Neural-network predictions (not first-principles results).

Crystal	Space group	Method	Luminous transmittance T_lum for a 10 nm thin film [%]
Ni5IrZn6	Cmmm	ML-r2SCAN	29.2
Sc3AlIn8Te4	Cmcm	ML-r2SCAN	20.7
Ag4As3Se8	R-3m	ML-r2SCAN+rVV10	34.0
YPt6Zn5	Cmmm	ML-r2SCAN	25.9
Rh2TiIn	P4/mmm	ML-r2SCAN	20.6
Pd2IrSe4	P-1	ML-r2SCAN	26.0
V-phase Sc2AlSi2	-	ML-r2SCAN	19.5
TaV2Ti2	R-3m	ML-r2SCAN	19.8